Predictions of a model fitted to DFT (not simulated directly):

ML-r²SCAN run on amorphous Ge22P6Se72 (remark: a learned potential made the glass) finished: static dielectric constant = 8.1
ML-PBEsol with spin–orbit coupling run on PdSnBi [F-43m] finished: phonon-limited resistivity at 300 K = 22.0 μΩ cm